Estimates for ideal, clean interfaces

| compound | functional | remark | result |
|---|---|---|---|
| D88 Ti<sub>5</sub>Si<sub>3</sub>(0001) with a fluorite-type DyH<sub>2</sub>(111) overlayer | surrogate r²SCAN+rVV10 | - | work of separation (WoS) 2.16 J/m^2 |
| half-Heusler YPtSb(110) with a rhombohedral RbNdSe<sub>2</sub>(10-14) overlayer | surrogate r²SCAN+rVV10 | - | work of separation (WoS) 0.75 J/m^2 |
| Na(110) in contact with NiSi<sub>2</sub>(111) | surrogate r²SCAN+rVV10 | this method has passed no lab check, and failed one on pairs that react | interfacial cleavage energy 1.46 J/m^2 |
| Pm-3m ZrIr3(100) on R-3 Pd20Te7(01-12) | surrogate r²SCAN+rVV10 | - | work of separation (WoS) 3.75 J/m^2 |